Machine-learning estimates, not calculations

With ML-HSE, we obtain for the C_Ge–Sb_Ge center in diamond-cubic Ge a pairing energy for C_Ge (q = 0) + Sb_Ge (q = +1) + 2 e⁻ -> (C_Ge–Sb_Ge) (q = -1) (> 0 is attractive) of 0.13 eV. With surrogate HSE, we obtain for the Si_O–Mn_i center in bixbyite In2O3 a pairing energy for n-type limit, E_F = E_c (> 0 is attractive) of 1.44 eV. Calculations on C on Hf's site next to Zn on Zr's site in HfZrO4 in Pc (an ordered alloy) with ML-estimated HSE yield a pairing energy for C_Hf (q = +1) + Zn_Zr (q = 0) -> (C_Hf–Zn_Zr) (q = +1) (> 0 is attractive) of 1.32 eV. With ML-estimated HSE, we obtain for the As_C–Co_i center in 3C-SiC in F-43m, cubic a pairing energy for As_C (q = +1) + Co_i (q = +2) -> (As_C–Co_i) (q = +3) (> 0 is attractive) of -1.02 eV. With estimated HSE, we obtain for the Sc_Ga–As_i center in ZB GaAs a pairing energy for Sc_Ga (q = 0) + As_i (q = 0) -> (Sc_Ga–As_i) (q = 0) (> 0 is attractive) of 0.37 eV. Calculations on the P_O–Si_Hf center in polar orthorhombic HfO2 in Pca21, orthorhombic with ML-HSE yield a pairing energy for P_O (q = +3) + Si_Hf (q = 0) -> (P_O–Si_Hf) (q = +3) (> 0 is attractive) of 2.87 eV. Calculations on Al on Zr's site next to interstitial Cr in monoclinic ZrO2 in P21/c with ML-predicted HSE yield a pairing energy for Al_Zr (q = -1) + Cr_i (q = -1) -> (Al_Zr–Cr_i) (q = -2) (> 0 is attractive) of 0.36 eV. Calculations on the Fe_Si–N_O center in zircon-type HfSiO4 with surrogate HSE yield a pairing energy for Fe_Si (q = 0) + N_O (q = 0) -> (Fe_Si–N_O) (q = 0) (> 0 is attractive) of 1.29 eV. With ML-predicted HSE, we obtain for the Ge_Sn–Si_Sn center in tetragonal rutile SnO2 a pairing energy for Ge_Sn (q = 0) + Si_Sn (q = 0) -> (Ge_Sn–Si_Sn) (q = 0) (> 0 is attractive) of 0.06 eV. Calculations on the Be_i–Ga_i center in wurtzite GaN in P63mc, hexagonal with surrogate HSE yield a pairing energy for E_F = E_v + E_g/2 (> 0 is attractive) of -1.39 eV. Calculations on the Al_Zn–Ca_In center in ZnGaInO4 in P2/m, monoclinic (atomically ordered alloy) with ML-predicted HSE yield a pairing energy for Al_Zn (q = +1) + Ca_In (q = -1) -> (Al_Zn–Ca_In) (q = 0) (> 0 is attractive) of 0.37 eV. With ML-predicted HSE, we obtain for the Si_Ga–W_Ga center in β-Ga2O3 a pairing energy for Si_Ga (q = +1) + W_Ga (q = +2) -> (Si_Ga–W_Ga) (q = +3) (> 0 is attractive) of -0.6 eV.